Surrogate-model predictions

[estimated r²SCAN+rVV10] ThP(100)/hexagonal CdS(10-10) interface (remark: this method failed a lab check: work of separation): work of separation = 0.9 J/m2
[estimated r²SCAN+rVV10] PtGe2(010)/ScPtSb(110) interface (remark: this method failed a lab check: work of separation): work of separation = 1.87 J/m2
[estimated r²SCAN+rVV10] Sr3Sn2O7(100)/SiS2(010) interface: work of separation = 0.31 J/m2
[estimated r²SCAN+rVV10] Ca3SnO(100)/SiO2(001) (P4_12_12) interface: work of separation = 1.85 J/m2